crystal  symmetry  system  method  remark  result
Al2Fe7(10-12) surface  P-3m1  -  ML-DFT (r2SCAN)  -  surface energy 2.33 J/m²
Cr3Y2O12(011) surface  C222  from the bulk band edges  ML-hybrid DFT (HSE06)  -  ionization potential 9.01 eV
Ni3CuSe4  P-4m2  Cu_Ni + Ni_Cu antisite pair, charge: 0  ML-DFT (r2SCAN)  -  energy to exchange two nearby atoms 0.13 eV
Na2W4O13  P-1  (010) surface, from the bulk band edges  ML-hybrid DFT (HSE06)  -  ionization potential 7.72 eV
crystalline HfAlN2/amorphous HfO2 interface  -  -  ML-DFT (r2SCAN)  a learned potential made the glass  unrelaxed work of separation 3.33 J/m²
C28H40NiO2P2  P-1  -  ML-hybrid DFT (HSE06)  -  static dielectric constant 3.64
IrMnYGe2  I-4m2  -  ML-DFT (r2SCAN)  -  formation energy -0.75 eV per atom
amorphous 31.9ZrO2·31.9ZnO·26.4SnO2·9.9In2O3  -  -  ML-r²SCAN+rVV10  a learned potential made the glass  density 6.05 g/cm³
NaMoP2O7  P21/c  -  ML-DFT (r2SCAN)  -  formation energy -2.33 eV per atom
AgBiZrSeO6  P31m  -  ML-DFT (r2SCAN)  -  estimated band gap 2.75 eV
β-(Al0.75Ga0.25)2O3–β-AlIn0.25Ga0.75O3 heterointerface, coherently strained to (−201)-oriented β-Al0.25In0.25Ga1.5O3  -  -  an ML model of a dielectric-dependent hybrid + SOC  this method failed a lab check  hole barrier from the first layer into the second -0.27 eV
F-43m ZnS(110) on P63/mmc Pt2Si3(0001)  -  -  ML-r²SCAN+rVV10  this method failed a lab check  work of separation 1.15 J/m²